| Compound | Space group | System | Theory | ΔEf [eV] |
|---|---|---|---|---|
| Li2Sc6NbSn3O6 | C2/m | neutral O vacancy, O-rich | ML-DFT (r2SCAN) | 6.2 |
| Al2Rh3V | P4bm, no. 100 | neutral rhodium vacancy (Vac_Rh), Rh-rich conditions | ML-DFT (r2SCAN) | 2.1 |
| Sc6GeZn5 | Cmmm | neutral Sc vacancy, Sc-rich | ML-DFT (r2SCAN) | 1.9 |
| Mg5N4Ge | C2/m, no. 12 | neutral magnesium vacancy (V_Mg), Mg-rich conditions | ML-DFT (r2SCAN) | 2.6 |
| BaNi2Si9 | P6/mmm | neutral Ba vacancy, Ba-rich | ML-DFT (r2SCAN) | 2.6 |
| La5CTe4 | I4/m | neutral C vacancy, C-rich | ML-DFT (r2SCAN) | 1.0 |
| MgSbO2N | Pmc21 | neutral N vacancy, N-rich | ML-DFT (r2SCAN) | 1.9 |
| Nb7Co2Se6S8 | I4/mmm | neutral Nb vacancy, Nb-rich | ML-r²SCAN+rVV10 | 4.3 |
| MnNi4Sb | F-43m | neutral Ni vacancy, Ni-rich | ML-DFT (r2SCAN) | 0.6 |
| ordered Mg1.5Zn0.5Ni | Fd-3m, no. 227 | neutral nickel vacancy (V_Ni), Ni-rich conditions | ML-DFT (r2SCAN) | 1.0 |
| NiAuPb2 | Cmcm | neutral Ni vacancy, Ni-rich | ML-DFT (r2SCAN) | 0.1 |
| RbCr(SO4)2 | P-3 | neutral O vacancy, O-rich | ML-r²SCAN+U | 3.1 |
| Nb6B3N | R3, no. 146 | neutral nitrogen vacancy (V_N), N-rich conditions | ML-DFT (r2SCAN) | 3.6 |
| Mo2NbSc | Fm-3m, no. 225 | neutral molybdenum vacancy (V_Mo), Mo-rich conditions | ML-DFT (r2SCAN) | 1.5 |
| GaZnScMgCa2 | P4mm, no. 99 | neutral scandium vacancy (V_Sc), Sc-rich conditions | ML-DFT (r2SCAN) | 1.6 |
| BaSn3Te4 | Cmmm | neutral Te vacancy, Te-rich | ML-r²SCAN+rVV10 | 2.4 |